Estimates, from a fitted model

Columns: ML-estimated band gap [eV]; ML-estimated linear expansion coefficient [ppm/K]
Si0.7C0.3O2: 8.2 14.1
LaCrCa2O6: 1.2 11.1
Na3Ca3GaAs0.15P3.85: 1.7 17.1
SrB5HO9: 6.4 14.6
Mg6Ba4O19: 4.4 18.2
CrBa3N4: 1.4 13.6
AlCuOSe: 2.4 12.9
Mg0.1Cu0.9O: 1.5 7.6
Mn3V4Re6O24: 0.78 5.7
BaSi2MnO6: 4.5 10.6
B3Co5O12 (space group Ia-3d, #230): 2.0 7.4
BiH7Cl2O8: 4.5 30.2
H6IrI6O20: 2.2 23.6
DyHSe0.05S0.95: 2.4 12.2
Dy4Ti(SO)4: 1.0 11.1
K2Mo2S2O11: 3.4 28.7